Output of a DFT surrogate for known or invented materials (not calculations):

[ML-r²SCAN+rVV10] Ca2C in R-3m, (10-17) surface: work function Φ = 2.72 eV
[ML-r2SCAN meta-GGA] W5ReSi12 in P2/m, no. 10, (001) surface: work function Φ = 4.57 eV
[ML-r²SCAN+rVV10] TlNiS in P21/c, no. 14, (010) surface: work function Φ = 4.00 eV
[ML-r2SCAN meta-GGA] La3Bi in I-4, no. 82, (110) surface: work function Φ = 2.75 eV